According to ML-HSE06, orthorhombic La2Ag5Cd5 (space group C222) has an estimated band gap of 0.00 eV.
According to ML-r2SCAN+rVV10, Rb2BiIrOsBr4O5 (space group I4/mmm) has an incompressibility of 52 GPa.
At the ML-r2SCAN+rVV10 level, glassy Ga0.1Si0.12Te0.6Se0.18 (remark: a learned potential made the glass) shows a Young's modulus (Y) of 18.6 GPa.
According to ML-r2SCAN+rVV10, the (0001) surface of rhombohedral Sc2Te3 (scandium(III) telluride) (space group R-3m) has an ionization potential (IP) of 5.82 eV.
At the ML-r2SCAN with HSE06 band edges level, a missing Nd atom (VNd) in orthorhombic Nd2SnO5 (space group Cmcm) (remark: further charges may be stable; 4f levels left out) shows a (+/0) charge transition level above the VBM of 1.26 eV.
At the ML model of the study of a defect (r2SCAN, against HSE06's band edges, with one trapped carrier's self-interaction removed) level, Sb on Ge's site in Mg2GeO4 (space group Pnma) (remark: further charges may be stable) shows a defect formation energy at mid-gap under the most favorable growth conditions of 1.11 eV.
At the ML-r2SCAN+rVV10 with HSE06 band edges level, Pnma IrSi(010) on I4/mmm Ba2TiO4(001) (remark: this method failed a lab check) shows an n-type SBH of 0.19 eV.
At the ML-r²SCAN level, Al3Ni6Bi5Pd10C9 (space group R-3) shows an incompressibility of 125 GPa.
At the ML-r2SCAN with HSE06 band edges level, a film of Ti3Pt on ZnO(0001) (remark: this method failed a lab check) shows an n-type SBH of -0.62 eV.
According to ML-r2SCAN with HSE06 band edges, a Li atom occupying a Mg lattice site (LiMg) in rhombohedral MgZrN2 (space group R-3m) (Δμ at the growth limit of lowest defect ΔH_f) (remark: further charges may be stable) has an energy of defect formation with the Fermi level at the gap centre of 1.18 eV.
At the ML-r²SCAN level, rhombohedral SrSc2Pt9 (space group R-3m) shows an incompressibility of 185 GPa.
According to ML-r²SCAN, monoclinic Cu5Ge4 (space group C2) has a plasma energy ħω_p of 5.47 eV.
According to ML-r²SCAN, glassy Al0.38Ca0.37Ti0.25O1.44 (remark: a learned potential made the glass) has a zero-frequency dielectric constant of 12.9.
According to ML-r²SCAN, the (11-20) surface of NiGa2ON2 (space group P3m1) has an ionization potential (IP) of 5.03 eV.
According to ML-r2SCAN, quasi-harmonic to first order, tetragonal MnCrAs2 (space group P4/mmm) has a r²SCAN orientation-averaged coefficient of linear thermal expansion at 300 K of 14.8 ppm/K.
According to ML-r2SCAN with hybrid band edges, an amorphous Ga2Ge2O7 gate dielectric on 4H-SiC (remark: a learned potential made the glass; this method failed a lab check) has a CBO (Ga2Ge2O7 relative to 4H-SiC) of -0.53 eV.
According to ML-r²SCAN, the (211) surface of FeIr2Cd (space group P4/mmm) has a surface energy of 1.92 J m-2.
According to ML-r2SCAN+rVV10, the Ag(111)/BiOI monolayer junction has an energy per unit area to separate the interface into unrelaxed slabs of 0.47 J m-2.
At the ML-r2SCAN+rVV10 level, glassy In0.61Al0.22Ge0.17O1.585 (remark: a learned potential made the glass) shows a density of 5.77 g/cm3.
According to ML-r2SCAN with HSE06's shift, glassy Hf0.48Ti0.35Ta0.17O2.085 (remark: a learned potential made the glass; this method failed a lab check) has an estimated Tauc-plot optical bandgap of 4.30 eV.
At the ML-r²SCAN level, orthorhombic Nb2Pt3Se8 (space group Pbam) shows a formation energy of -0.72 eV per atom.
At the ML-r²SCAN level, orthorhombic Zn2AlAsSe2 (space group Cmc21) (temperature: 300) shows a κ_L (avg., isotopically pure, 300 K, r2SCAN-BTE) of 12.9 W m⁻¹ K⁻¹.
According to ML-HSE06, monoclinic BeCdSn2P4 (space group C2) has an ion-clamped dielectric constant of 9.9.
According to ML-r²SCAN, orthorhombic BiIrZr (space group Cmcm) has a plasma energy ħω_p of 3.59 eV.